{"compound": "junction between BaSnO₃ and KSbO₃ on a (001) SrTiO₃ substrate", "method": "an ML model of a dielectric-dependent hybrid+SOC", "remark": "this method failed a lab check", "hole barrier from the first layer into the second [eV]": 0.0}
{"compound": "junction between La₀.₅Y₀.₅Al₀.₂₅Sc₀.₇₅O₃ and PbTiO₃ on a (001) KTaO₃ substrate", "method": "an ML model of a dielectric-dependent hybrid+SOC", "remark": "this method failed a lab check", "hole barrier from the first layer into the second [eV]": -1.2}
{"compound": "junction between PbTiO₃ and PbGe₀.₇₅Hf₀.₂₅O₃ on a (001) KTaO₃ substrate", "method": "an ML model of a dielectric-dependent hybrid+SOC", "remark": "this method failed a lab check", "hole barrier from the first layer into the second [eV]": 0.3}
{"compound": "junction between BiScO₃ and Ag₀.₅K₀.₅TaO₃ on a (001) PbSnO₃ substrate", "method": "an ML model of a dielectric-dependent hybrid+SOC", "remark": "this method failed a lab check", "hole barrier from the first layer into the second [eV]": 0.4}
{"compound": "junction between Pb₀.₅Ca₀.₅HfO₃ and Na₀.₅K₀.₅NbO₃ on a (001) PrScO₃ substrate", "method": "an ML model of a dielectric-dependent hybrid+SOC", "remark": "this method failed a lab check", "hole barrier from the first layer into the second [eV]": 0.8}
{"compound": "junction between β-Ga₁.₇₅In₀.₂₅O₃ and β-AlGaO₃ on a (2̄01) β-Al₀.₇₅In₀.₂₅GaO₃ substrate", "method": "an ML model of a dielectric-dependent hybrid+SOC", "remark": "this method failed a lab check", "hole barrier from the first layer into the second [eV]": 0.3}
{"compound": "junction between β-Ga₁.₇₅In₀.₂₅O₃ and β-Ga₁.₂₅Al₀.₇₅O₃ on a (001) β-AlGaO₃ substrate", "method": "an ML model of a dielectric-dependent hybrid+SOC", "remark": "this method failed a lab check", "hole barrier from the first layer into the second [eV]": 0.1}
{"compound": "junction between LaScO₃ and PbTiO₃ on a (001) Sr₀.₅Ca₀.₅Zr₀.₇₅Ti₀.₂₅O₃ substrate", "method": "an ML model of a dielectric-dependent hybrid+SOC", "remark": "this method failed a lab check", "hole barrier from the first layer into the second [eV]": -1.1}